Surrogate-model predictions

At the estimated r2SCAN+rVV10 level, tetragonal FePd (101)/orthorhombic perovskite YScO3 (110) (remark: this method failed a lab check: work of separation) shows a work of separation per unit area of 1.24 J/m^2.

At the estimated r2SCAN+rVV10 level, orthorhombic MgB4 (101)/tetragonal PrOI (001) shows a work of separation per unit area of 0.38 J/m^2.

At the estimated r2SCAN+rVV10 level, trigonal TiTe2 (0001)/cubic LuS (100) shows a work of separation per unit area of 0.98 J/m^2.

At the estimated r2SCAN+rVV10 level, orthorhombic ScSi (010)/orthorhombic Nb3B4 (001) shows a work of separation per unit area of 2.95 J/m^2.

According to estimated r2SCAN+rVV10, orthorhombic Zr2Se (010)/rhombohedral YOF (0001) (remark: this method failed a lab check: work of separation) has a work of separation per unit area of 0.93 J/m^2.

At the estimated r2SCAN+rVV10 level, tetragonal PdHg (110)/cubic SrCl2 (111) (remark: this method failed a lab check: work of separation) shows a work of separation per unit area of 0.34 J/m^2.

At the estimated r2SCAN+rVV10 level, CoAl(110) on MgTiO3(0001) (ilmenite structure) (remark: this method failed a lab check: a work of adhesion's change between two substrates) shows an interface separation energy of 0.76 J/m^2.

According to estimated r2SCAN+rVV10, hexagonal Ti2GaC (0001)/cubic KZnF3 (100) (remark: this method failed a lab check: work of separation) has a work of separation per unit area of 2.95 J/m^2.